Surrogate-model predictions

Within estimated HSE06, the Be_Zr-Nb_Zr complex in monoclinic ZrO2 (remark: shallow levels aren't counted) is found to have a thermodynamic charge transition level (+1/-1) from the valence band of 1.23 eV. The nearest-neighbour configuration of Ti at a site normally held by Hf and N at a site normally held by O in hafnon, HfSiO4 was studied in ML-estimated HSE06 (remark: shallow levels aren't counted), where its ε(-2/-3) above the valence band maximum equals 6.87 eV. The Cd_Si-F_i pair in α-quartz SiO2 (P3221) was studied in ML-estimated HSE06 (remark: shallow levels aren't counted), where its transition level for -2/-3 relative to the VBM equals 4.21 eV. Within surrogate HSE06, the P_Hf-H_i complex in Hf0.5Zr0.5O2 in hafnia's polar orthorhombic form, with Hf and Zr in alternate (001) planes (remark: shallow levels aren't counted) is found to have a 0/-1 level relative to the VBM of 4.94 eV. The nearest-neighbour pair of one Co atom in an interstitial position and a single Mn interstitial in 2H-AlN was studied in surrogate HSE06 (remark: shallow levels aren't counted), where its thermodynamic +4/+3 level above the valence band equals 1.11 eV. A Zn atom occupying a Ge site beside an Al atom occupying a Ge site in germanium was studied in ML-HSE06 (remark: shallow levels aren't counted), where its transition level above valence band (-2/-3) equals 0.52 eV. Within ML-predicted HSE06, the nearest-neighbour pair of substitutional Al on the Hf site and the Li_Hf substitutional defect in ferroelectric orthorhombic HfO2 (remark: shallow levels aren't counted) is found to have a 0/-1 charge-state transition energy above the VBM of 1.28 eV. Within ML-predicted HSE, As on Si's site next to interstitial vanadium (V, which isn't a vacancy) in beta-Si3N4 (P63/m) (remark: shallow levels aren't counted) is found to have a transition level above valence band (+1/0) of 2.74 eV. Within ML-predicted HSE06, the Be_i-Si_i pair in diamond cubic Si (remark: shallow levels aren't counted) is found to have a ε(+1/0) above the valence band maximum of 0.54 eV. Si replacing a C atom next to a Cu interstitial in 4H-SiC was studied in ML-estimated HSE06 (remark: shallow levels aren't counted), where its thermodynamic 0/-1 level above the valence band equals 2.69 eV. A complex of Ge substituting for C and a Be interstitial in C (Fd-3m) was studied in ML-predicted HSE06 (remark: shallow levels aren't counted), where its (+1/0) level measured from the valence band maximum equals 3.26 eV. O substituting for N next to an extra Cu atom between lattice sites in cubic BN was studied in ML-estimated HSE06 (remark: shallow levels aren't counted), where its transition level above valence band (+1/0) equals 3.3 eV. Within estimated HSE06, a complex of C substituting for O and the Ti vacancy in anatase (TiO2) (remark: shallow levels aren't counted) is found to have a transition level above valence band (+4/+2) of 1.54 eV. A complex of one S atom in place of a host O atom and the Cr_i defect at nearest-neighbour separation in rutile GeO2 was studied in ML-predicted HSE06 (remark: shallow levels aren't counted), where its ε(+5/+3) referenced to the valence band edge equals 0.18 eV. An extra, interstitial nitrogen atom beside a missing gallium atom in wurtzite GaN (P63mc) was studied in surrogate HSE06 (remark: shallow levels aren't counted), where its E(0/-1) − E_VBM equals 2.23 eV. A complex of substitutional Ge on the Ga sublattice and I replacing a P atom in zinc-blende GaP was studied in estimated HSE06 (remark: shallow levels aren't counted), where its energy of the 0/-1 transition above the valence band top equals 2.23 eV. The Ga-on-Al substitution with substitutional N on the O site as its nearest neighbour in α-Al2O3 was studied in ML-estimated HSE06 (remark: shallow levels aren't counted), where its ε(0/-1) referenced to the valence band edge equals 2.84 eV. Within ML-HSE06, the nearest-neighbour configuration of Zr substituting for W and C at a site normally held by S in 2H-WS2 (P63/mmc) (remark: shallow levels aren't counted) is found to have a transition level above valence band (-1/-2) of 0.82 eV. Within estimated HSE06, the nearest-neighbour configuration of one La atom in place of a host Ga atom and an empty Ga lattice site in zinc-blende GaAs (remark: shallow levels aren't counted) is found to have an energy of the 0/-1 transition above the valence band top of 0.26 eV. S on Ge's site next to interstitial O in SiGe, ordered as zinc blende (the real alloy is random) was studied in surrogate HSE06 (remark: shallow levels aren't counted), where its (+2/0) level measured from the valence band maximum equals 0.55 eV. Within ML-estimated HSE06, an In_Mg substitution paired with substitutional Y on the Mg sublattice in periclase (MgO) (remark: shallow levels aren't counted) is found to have a 0/-1 level relative to the VBM of 6.39 eV. Within ML-HSE06, a complex of an interstitial Ni atom and the Si_O substitutional defect at nearest-neighbour separation in bixbyite In2O3 (Ia-3) (remark: shallow levels aren't counted) is found to have a ε(+1/0) referenced to the valence band edge of 2.21 eV. As on B's site next to Zr on B's site in zinc-blende BAs was studied in estimated HSE06 (remark: shallow levels aren't counted), where its transition level for +3/+2 relative to the VBM equals 0.37 eV. N on F's site next to Sn on Ca's site in fluorite CaF2 was studied in surrogate HSE06 (remark: shallow levels aren't counted), where its +3/+2 level relative to the VBM equals 1.82 eV. A complex of Hf on the La sublattice and C at a site normally held by La at nearest-neighbour separation in hexagonal La2O3 was studied in surrogate HSE06 (remark: shallow levels aren't counted), where its ε(+3/+2) above the valence band maximum equals 0.49 eV. Be occupying one Zn site as a nearest neighbour of one Si atom in place of a host O atom in InGaZnO4 (P2/m) (an ordered alloy) was studied in ML-estimated HSE06 (remark: shallow levels aren't counted), where its ε(+6/+4) above the valence band maximum equals 1.11 eV. The nearest-neighbour configuration of In occupying one Si site and the V_Si defect in sinoite (Si2N2O) was studied in ML-predicted HSE06 (remark: shallow levels aren't counted), where its transition level for 0/-1 relative to the VBM equals 2.04 eV. Within ML-HSE06, Sn on the Al sublattice directly beside the Sr-on-Al substitution in zinc-blende AlAs (remark: shallow levels aren't counted) is found to have a thermodynamic +1/0 level above the valence band of 0.27 eV. Molybdenum replacing an indium atom next to tin replacing an indium atom in zinc-blende InP (F-43m) was studied in ML-estimated HSE06 (remark: shallow levels aren't counted), where its +3/+2 level relative to the VBM equals 0.18 eV.